Estimates, from a fitted model

Columns: ML-estimated volume per atom [Å³]; ML-estimated thermal conductivity [W/(m K)]; ML-estimated Hill shear modulus [GPa]
TiBF4: 12.9, 2.62, 20
Sr7Ga2Te4P2Se9: 29, 0.58, 18
Ca3Zn0.01Ge0.99N: 22, 5.9, 40
Cu3P11H9N3: 14.1, 3.50, 17
Gd0.667Yb0.667Lu0.2668Y0.4002Si2O7: 12.8, 3.86, 64
Na2Pb2Sn2S7: 25, 0.75, 15
GdSi2Ni3: 14.2, 17.3, 71
Na2As2H2O7: 12.2, 1.88, 21